{"compound": "Rb2BeTiS4", "space_group": "Fddd, orthorhombic", "method": "ML-r2SCAN+rVV10", "distance to the next valence band [eV]": 0.01}
{"compound": "Rb2ZrAs2", "space_group": "P-4m2, tetragonal", "method": "ML-r2SCAN+rVV10", "distance to the next valence band [eV]": 0.48}
{"compound": "CaH6C6N4Cl2", "space_group": "P-1", "method": "ML-r2SCAN+rVV10", "distance to the next valence band [eV]": 0.05}
{"compound": "CsKSiS3", "space_group": "C2/m, monoclinic", "method": "ML-r2SCAN+rVV10", "distance to the next valence band [eV]": 0.01}
{"compound": "MgAl2GeN4", "space_group": "I-4, tetragonal", "method": "ML-r²SCAN", "distance to the next valence band [eV]": 0.01}
{"compound": "N4H14O6Bi2Sn", "space_group": "P21/c, monoclinic", "method": "ML-r2SCAN+rVV10", "distance to the next valence band [eV]": 0.01}
{"compound": "C32H32N2O3", "space_group": "C2", "method": "ML-r2SCAN+rVV10", "distance to the next valence band [eV]": 0.03}
{"compound": "Li5TaMo5Se8", "space_group": "P1, triclinic", "method": "ML-r2SCAN+rVV10", "distance to the next valence band [eV]": 0.15}
{"compound": "MgMo3S4", "space_group": "P-1, triclinic", "method": "ML-r²SCAN", "distance to the next valence band [eV]": 0.06}
{"compound": "Ba4ScNbO8", "space_group": "Cmmm, orthorhombic", "method": "ML-r²SCAN", "distance to the next valence band [eV]": 0.00}
{"compound": "FrGaF4", "space_group": "Cmcm, orthorhombic", "method": "ML-r²SCAN", "distance to the next valence band [eV]": 0.00}
{"compound": "Ga2(VO4)(OH)3", "space_group": "C2/m", "method": "ML-r²SCAN", "distance to the next valence band [eV]": 0.02}
{"compound": "C9H14Br2O2", "space_group": "P-1, triclinic", "method": "ML-r2SCAN+rVV10", "distance to the next valence band [eV]": 0.02}
{"compound": "CsSc(SeO3)2", "space_group": "Pnma, orthorhombic", "method": "ML-r²SCAN", "distance to the next valence band [eV]": 0.00}
{"compound": "K4CaSi2PbSe8", "space_group": "P1, triclinic", "method": "ML-r2SCAN+rVV10", "distance to the next valence band [eV]": 0.18}
{"compound": "Rb3K3CdCl8", "space_group": "R-3m, rhombohedral", "method": "ML-r²SCAN", "distance to the next valence band [eV]": 0.00}
{"compound": "Rb2YSbS4", "space_group": "Imma, orthorhombic", "method": "ML-r²SCAN", "distance to the next valence band [eV]": 0.60}
{"compound": "Si12H12O3Se", "space_group": "P-1", "method": "ML-r2SCAN+rVV10", "distance to the next valence band [eV]": 0.06}
{"compound": "KRb2Au3Sb2", "space_group": "P3121", "method": "ML-r2SCAN+rVV10", "distance to the next valence band [eV]": 0.13}
{"compound": "P16H21BrO", "space_group": "P21, monoclinic", "method": "ML-r2SCAN+rVV10", "distance to the next valence band [eV]": 0.00}
{"compound": "RbTaO(P2O7)", "space_group": "P21, monoclinic", "method": "ML-r²SCAN", "distance to the next valence band [eV]": 0.00}
{"compound": "Cs3Na2AlMo4O16", "space_group": "I-42d, tetragonal", "method": "ML-r²SCAN", "distance to the next valence band [eV]": 0.00}
{"compound": "BaAg2Se2", "space_group": "P-3m1, trigonal", "method": "ML-r²SCAN", "distance to the next valence band [eV]": 0.00}
{"compound": "Cs2ZrSe3", "space_group": "Cmcm, orthorhombic", "method": "ML-r2SCAN+rVV10", "distance to the next valence band [eV]": 0.04}
{"compound": "BaZn2PdO5", "space_group": "P4/mbm, tetragonal", "method": "ML-r²SCAN", "distance to the next valence band [eV]": 0.01}
{"compound": "C9H6N2OP2", "space_group": "P21, monoclinic", "method": "ML-r2SCAN+rVV10", "distance to the next valence band [eV]": 0.00}
{"compound": "AgPbInS3", "space_group": "P21/c", "method": "ML-r²SCAN", "distance to the next valence band [eV]": 0.01}
{"compound": "CsNiS4", "space_group": "P212121, orthorhombic", "method": "ML-r2SCAN+rVV10", "distance to the next valence band [eV]": 0.00}
{"compound": "BaSr2V6Cu3O21", "space_group": "P-1, triclinic", "method": "ML-r²SCAN", "distance to the next valence band [eV]": 0.02}
{"compound": "TlAg3S2", "space_group": "C2/m, monoclinic", "method": "ML-r²SCAN", "distance to the next valence band [eV]": 0.05}
{"compound": "SrCd(SO4)2", "space_group": "P-3, trigonal", "method": "ML-r²SCAN", "distance to the next valence band [eV]": 0.01}
{"compound": "Ca3Sc3AgSe8", "space_group": "R-3m", "method": "ML-r²SCAN", "distance to the next valence band [eV]": 0.01}